ordered ZnTe$_{0.75}$Se$_{0.25}$ (P-43m), $\mathrm{V_{Se}}$ (q = 0), selenium-rich environment
functional: ML-r2SCAN+rVV10
unrelaxed E$_{form}$: 4.69 eV

C$_{15}$H$_{26}$O$_3$S (P1), $\mathrm{V_{S}}$ (q = 0), sulfur-rich environment
functional: ML-DFT (r2SCAN)
unrelaxed E$_{form}$: 7.4 eV

Ru$_9$NbTi$_2$ (P4/mmm), $\mathrm{V_{Ti}}$ (q = 0), titanium-rich environment
functional: ML-DFT (r2SCAN)
unrelaxed E$_{form}$: 5.07 eV

AgCu$_2$SiSb$_4$ (Pmn2$_1$), $\mathrm{V_{Si}}$ (q = 0), silicon-rich environment
functional: ML-DFT (r2SCAN)
unrelaxed E$_{form}$: 1.41 eV

CsCl-type PdHf, $\mathrm{V_{Pd}}$ (q = 0), palladium-rich environment
functional: ML-DFT (r2SCAN)
unrelaxed E$_{form}$: 2.33 eV

Ba6Be2Hg3Te3Se8 (P1), neutral Se vacancy, Se-rich
functional: ML-r2SCAN+rVV10
unrelaxed E$_{form}$: 3.30 eV

Sc2Au3Ga4Sn (P-4m2), neutral Sc vacancy, Sc-rich
functional: ML-DFT (r2SCAN)
unrelaxed E$_{form}$: 2.53 eV

TiNb2Zn (P4mm), neutral Nb vacancy, Nb-rich
functional: ML-DFT (r2SCAN)
unrelaxed E$_{form}$: 2.59 eV

La3CoC4 (C2/m), neutral Co vacancy, Co-rich
functional: ML-DFT (r2SCAN)
unrelaxed E$_{form}$: 1.86 eV

InTc (P-3m1), $\mathrm{V_{Tc}}$ (q = 0), technetium-rich environment
functional: ML-DFT (r2SCAN)
unrelaxed E$_{form}$: 1.33 eV

ThBa3F10 (No. 63), neutral missing F atom (v_F), fluorine chemical potential at its upper limit
functional: ML-DFT (r2SCAN)
unrelaxed E$_{form}$: 6.3 eV

Zn$_5$Pt$_8$B$_4$ (Cmmm), $\mathrm{V_{Pt}}$ (q = 0), platinum-rich environment
functional: ML-DFT (r2SCAN)
unrelaxed E$_{form}$: 1.95 eV